At the ML-r2SCAN meta-GGA level, Cr2 Ho1 Os1 (Pnma, orthorhombic) shows a Drude plasma energy ħΩ_p of 2.09 eV. According to ML-r2SCAN meta-GGA, SrAl11Ir4 (Cmmm) has a Drude plasma energy ħΩ_p of 3.38 eV.